Surrogate-model predictions for materials that may not exist.

ML-r2SCAN with HSE06's shift run on a-Zn0.52Al0.37Y0.11O0.84N0.27 (remark: a learned potential made the glass; this method failed a lab check) finished: estimated band gap energy by the Tauc method = 3.11 eV